## BaSrAu2In2 in P-3m1
ML-r2SCAN+rVV10 results
transverse sound speed: 1.3 km/s

## Ti2PtO in Cmcm
ML-r2SCAN results
lowest plasma frequency: 2.2 eV

## Na2Li3Sn2HgBi4P2 in P4/mmm
ML-r2SCAN results
absorption of a small sphere in water (700 to 1350 nm): 4.4 μm²/μm³

## Sr2Au3ZnSn4 in P-4m2
ML-r2SCAN results
resistivity times mean free path: 19 ×10⁻¹⁶ Ω m²